## Cd2OS (space group I-42d, No. 122)
ML-r2SCAN results
polaron binding energy E_p (holes): 57 meV

## Ba2Ge5N8 (space group Pmn21, No. 31)
ML-r2SCAN results
polaron binding energy E_p (holes): 190 meV

## HgK2Se2 (space group I4/mmm, No. 139)
ML-r2SCAN results
polaron binding energy E_p (holes): 77 meV

## TeO (space group Pnma, No. 62)
ML-r²SCAN+rVV10 and r²SCAN results
polaron binding energy E_p (holes): 71 meV

## Pb3AgScSe10O (space group P-1, No. 2)
ML-r2SCAN results
polaron binding energy E_p (holes): 23.5 meV

## Ca2Ge5N8 (space group Pmn21, No. 31)
ML-r2SCAN results
polaron binding energy E_p (holes): 212 meV

## GaMg3As3 (space group Pnma, No. 62)
ML-r2SCAN results
polaron binding energy E_p (holes): 19.5 meV

## Zn2GeSiAs4 (space group I-4, No. 82)
ML-r2SCAN results
polaron binding energy E_p (holes): 3.5 meV